Crystal; Theory; Remark; Work of separation W_sep [J m-2]
Hf(0001) on top of TiSi2(001) (C49 type); ML-r2SCAN+rVV10; this method failed a lab check; 4.01